Rough figures, taken from calculations and perturbed at random.

Next is Fd3̄m Gd₂Sn₂O₇(110)/F4̄3m LiAlSi(110) (remark: 4f levels left out), where approximate r2SCAN+rVV10 with HSE06 band edges puts the barrier height for electrons going from the substrate to the film at 0.33 eV.
This section concerns P42/mnm GeO2(100) on P42/mnm MgF2(101), whose barrier height for electrons going from the substrate to the film in approximate r2SCAN+rVV10 with HSE06 band edges is about -3.6 eV.
Our approximate r2SCAN+rVV10 with HSE06 band edges estimate of the barrier height for electrons going from the substrate to the film for I4₁/a SrMoO₄(001)/F4̄3m CuBr(100) is about -0.6 eV.
For I4̄2d MgGeP₂(001)/Fdd2 Sr₃As₄(110), the approximate r2SCAN+rVV10 with HSE06 band edges barrier height for electrons going from the substrate to the film is 0.1 eV.
In approximate r2SCAN+rVV10 with HSE06 band edges, the barrier height for electrons going from the substrate to the film associated with F4̄3m TaRuSb(100)/I4/mmm Sr₂TiO₄(001) is -0.48 eV.
With the approximate r2SCAN+rVV10 with HSE06 band edges functional, the barrier height for electrons going from the substrate to the film for P4̄m2 InGaP₂(100) [zincblende (110)]/Fm3̄m MgO(100) works out to -3.04 eV.
Within approximate r2SCAN+rVV10 with HSE06 band edges, the barrier height for electrons going from the substrate to the film for Pm3̄m RbAu(110)/R3m InSe(0001) comes to 1.24 eV.
As for R3̄c Al₂O₃(011̄2)/Pna2₁ LiB₃O₅(100), the barrier height for electrons going from the substrate to the film with approximate r2SCAN+rVV10 with HSE06 band edges comes out at 0.66 eV.
For R-3m RbNdSe2(10-11) on I-42d AgAlSe2(110) (remark: 4f levels left out), approximate r2SCAN+rVV10 with HSE06 band edges gives the barrier height for electrons going from the substrate to the film as about -0.03 eV.
Based on approximate r2SCAN+rVV10 with HSE06 band edges, the barrier height for electrons going from the substrate to the film for P-43n Ag3PO4(110) on F-43m LiZnN(110) is estimated at -1.0 eV.
With the approximate r2SCAN+rVV10 with HSE06 band edges functional, the barrier height for electrons going from the substrate to the film for I4̄2d AgAlSe₂(101)/F4̄3m NbFeSb(110) works out to about -0.15 eV.
Within the approximate r2SCAN+rVV10 with HSE06 band edges approximation, the barrier height for electrons going from the substrate to the film for R-3 ScCl3(0001) on P-3m1 BaMg2Sb2(0001) takes the value about -0.7 eV.
Property: barrier height for electrons going from the substrate to the film; system: Fm-3m CaF2(110) on P4/nmm SnO(001); approximate r2SCAN+rVV10 with HSE06 band edges value: 4.49 eV.
